* Sc2Ag12Al5 [R-3m]: ML-r2SCAN sunlight absorbed by an opaque piece 32 %
* CAg8Te4 [I4/mmm]: ML-r2SCAN sunlight absorbed by an opaque piece 60 %